Surrogate-model predictions (not calculations):

When GaTe (2L) is calculated with ML-r2SCAN+rVV10 (remark: this method failed a lab check), the W$_{sep}$ is 0.232 J m-2.

When TiNBr (2L) is calculated with ML-r2SCAN+rVV10 (remark: this method failed a lab check), the W$_{sep}$ is 0.245 J m-2.

We ran ML-r2SCAN+rVV10 on bilayer SbHO3 (remark: this method failed a lab check) and found that its W$_{sep}$ is 0.481 J m-2.

We ran ML-r2SCAN+rVV10 on GaSiTe$_3$ (2L) (remark: this method failed a lab check) and found that its W$_{sep}$ is 0.271 J m-2.

We ran ML-r2SCAN+rVV10 on bilayer AlCBr (remark: this method failed a lab check) and found that its W$_{sep}$ is 0.241 J m-2.

We ran ML-r2SCAN+rVV10 on SiSe$_2$ (2L) (remark: this method failed a lab check) and found that its W$_{sep}$ is 0.248 J m-2.

We ran ML-r2SCAN+rVV10 on InSb$_2$S$_4$Cl (2L) (remark: this method failed a lab check) and found that its W$_{sep}$ is 0.412 J m-2.

When CdPSe$_3$ (2L) is calculated with ML-r2SCAN+rVV10 (remark: this method failed a lab check), the W$_{sep}$ is 0.249 J m-2.